Surrogate-model predictions

compound & functional & remark & work of separation [J/m²] \\
\hline
cubic Ni3Si(100) on top of cubic Rh(111) & ML-predicted r2SCAN+rVV10 & - & 5.28 \\
CoAl(110) on Nb2O5(110) (B-type pentoxide structure) & ML-predicted r2SCAN+rVV10 & this method failed a lab check: a work of adhesion's change between two substrates & 1.24 \\
tetragonal YB4(001) on top of cubic K2PtCl6(100) & ML-predicted r2SCAN+rVV10 & this method failed a lab check: work of separation & 1.26 \\
cubic LaPb3(110) on top of cubic Ir(100) & ML-predicted r2SCAN+rVV10 & - & 3.47 \\
cubic V3Ge(110) on top of cubic PdGa(110) & ML-predicted r2SCAN+rVV10 & - & 4.73 \\
hexagonal BeO(11-20) on top of rhombohedral TlBiTe2(10-14) & ML-predicted r2SCAN+rVV10 & - & 0.37 \\
monoclinic Co2Al9(001) on top of cubic Pt(110) & ML-predicted r2SCAN+rVV10 & - & 5.65 \\
Fm-3m Au(110) on P-62m CaAgAs(10-10) & ML-predicted r2SCAN+rVV10 & this method failed a lab check: work of separation & 2.01 \\